Estimates, from a fitted model

ML-estimated shear modulus G [GPa]:
MoScV: 39.6
Ga₀.₀₂Cu₂Ge₀.₉₈Se₃: 22.8
Ba₂CoNbO₆: 87
Ti₂SnSi: 64
Cu₂Cl₅: 7.8
Cu₃ICl₇: 7.7
Zr3Al1.02Sn0.08Co1.8 (space group P63/mmc): 49.2
ErNSi: 80
GaS₀.₀₃O₀.₉₇: 41.7
Mg0.99Zr0.01O2Ag2: 33.9
ZrSr₂: 10.1
K₇Pt₂Br₁₁: 6.6
Ge0.95Ni0.05: 40.4
Ti₄InN₃: 115
In₀.₈Sn₀.₂: 6.6
Cd₂Ge (space group Fm3̄m, cubic): 25.5
Ti₃CoSiB: 118
CsGaH₃CN₂O₁₀: 12.2
SHfFe₂Sb₂: 55
Lu₆GaNi₂: 28.0
NaCu: 9.6
Ge₀.₅Be₀.₅: 54
Ti₀.₉Ga₀.₁: 51
Zn₀.₇₄Pd₀.₀₅₄Pt₀.₁₂₆Mg₀.₀₈Al₂O₄: 101
Co₂.₇₈Ni₀.₂O₄: 74
Dy₂BaAl₂O₇: 96
Mg2H2GeO5: 39.0
VGe₆Te: 45.9
Rh₃Ti₂: 70
RbZnBr₃: 6.6
Ti₃Si₀.₄₉Ge₀.₅₁C₂: 134
La0.95K0.05Sr2As2 (space group P-3m1): 26.5